Estimated by a model fitted to DFT

Crystal  Space group  Case  Method  Remark  Result
4H-SiC  P63mc  vacancy of C next to interstitial F  ML-DFT-HSE06  shallow levels aren't counted  E(1+/0) - E_VBM 1.92 eV
monoclinic ZrO₂  -  hydrogen interstitial complexed with a substitutional silicon impurity at the zirconium site (Hᵢ–Si(Zr))  estimated DFT-HSE06  shallow levels aren't counted  E(1+/1−) - E_VBM 3.61 eV
h-BN  P63/mmc  Mg on B's site next to W on B's site  surrogate DFT-HSE06  shallow levels aren't counted  E(2+/1+) - E_VBM 1.73 eV
MgO  Fm3̄m  substitutional zirconium impurity at the magnesium site complexed with a substitutional iron impurity at the magnesium site (Zr(Mg)–Fe(Mg))  surrogate DFT-HSE06  shallow levels aren't counted  E(3+/2+) - E_VBM 2.42 eV
wurtzite AlN  -  substitutional strontium impurity at the aluminum site complexed with a substitutional phosphorus impurity at the nitrogen site (Sr(Al)–P(N))  ML-estimated DFT-HSE06  shallow levels aren't counted  E(0/1−) - E_VBM 2.09 eV
m-HfO₂  -  nickel interstitial complexed with a substitutional sulfur impurity at the oxygen site (Niᵢ–S(O))  estimated DFT-HSE06  shallow levels aren't counted  E(1−/2−) - E_VBM 5.35 eV
zincblende GaAs  F4̄3m  substitutional zirconium impurity at the gallium site complexed with a substitutional germanium impurity at the gallium site (Zr(Ga)–Ge(Ga))  estimated DFT-HSE06  shallow levels aren't counted  E(2+/0) - E_VBM 1.33 eV
diamond (C)  -  nickel interstitial complexed with the beryllium interstitial (Niᵢ–Beᵢ)  surrogate DFT-HSE06  shallow levels aren't counted  E(2+/1+) - E_VBM 0.85 eV
beta-Ga2O3  C2/m  Cu on Ga's site next to Zn on Ga's site  estimated DFT-HSE06  shallow levels aren't counted  E(2+/1+) - E_VBM 0.19 eV
alpha-quartz SiO₂  -  substitutional sulfur impurity at the oxygen site complexed with a substitutional fluorine impurity at the oxygen site (S(O)–F(O))  ML-estimated DFT-HSE06  shallow levels aren't counted  E(1+/1−) - E_VBM 5.11 eV
alpha-Al₂O₃  R3̄c  substitutional zinc impurity at the aluminum site complexed with a substitutional calcium impurity at the aluminum site (Zn(Al)–Ca(Al))  ML-DFT-HSE06  shallow levels aren't counted  E(0/1−) - E_VBM 1.18 eV
cubic In₂O₃  -  substitutional tellurium impurity at the oxygen site complexed with a substitutional sulfur impurity at the oxygen site (Te(O)–S(O))  ML-DFT-HSE06  shallow levels aren't counted  E(6+/4+) - E_VBM 0.51 eV
2H-MoS2  P63/mmc  Ca on Mo's site next to Nb on Mo's site  ML-DFT-HSE06  shallow levels aren't counted  E(0/1−) - E_VBM 0.2 eV
InGaZnO₄  P2/m  substitutional tungsten impurity at the zinc site complexed with a substitutional fluorine impurity at the oxygen site (W(Zn)–F(O)), ordered alloy structure  ML-DFT-HSE06  shallow levels aren't counted  E(3+/2+) - E_VBM 2.28 eV
rutile SnO₂  -  substitutional silicon impurity at the tin site complexed with a substitutional silicon impurity at the oxygen site (Si(Sn)–Si(O))  ML-predicted DFT-HSE06  shallow levels aren't counted  E(6+/4+) - E_VBM 1.02 eV
tetragonal SrTiO3  I4/mcm  Si on Sr's site next to interstitial F  ML-DFT-HSE06  shallow levels aren't counted  E(3+/2+) - E_VBM 0.48 eV